Formula  Symmetry  System  Functional  Remark  Result
B2SeS  P-3m1  (01-14) surface  ML-r²SCAN+rVV10  -  VBM depth below vacuum 5.52 eV
Li2Ga2Ge3TeSe12  C2/c  neutral Se vacancy, Se-rich  ML-r²SCAN  -  energy of formation 0.87 eV
InS(010) grown on Tl₂PtCl₆(111)  -  -  ML-r²SCAN+rVV10  this method failed a lab check  work of separation W_sep 0.32 J/m²
monolayer GaS on Sn(101)  -  -  ML-r²SCAN+rVV10  -  unrelaxed work of adhesion 0.27 J/m²
amorphous In66Y34 oxide  -  -  ML-r²SCAN  a learned potential made the glass  DC dielectric constant 17.0
AsO₁₆Sc₉  P2₁  -  ML-r²SCAN  -  formation enthalpy -3.50 eV/atom
RaTi(BO3)2  R-3m  -  ML-r²SCAN  -  predicted bandgap energy 2.53 eV
BMnO₅Si  Cmme  -  ML-r²SCAN+U  -  predicted bandgap energy 1.86 eV
(010)-oriented Ca₄Cs₅O₁₆Ta₄ surface  Cmmm  -  ML-r²SCAN+rVV10  -  γ_surf 0.14 J/m²
O₅ReY  I4̄  -  ML-PBE0  -  optical dielectric constant 3.15
Ba₃Br₁₆S₄Sr₃V₂  Pnma  -  ML-HSE  -  predicted bandgap energy 2.41 eV
GaK₂Nb₃O₁₄Pd₂  C2/m  -  ML-r²SCAN+rVV10  -  predicted bandgap energy 1.62 eV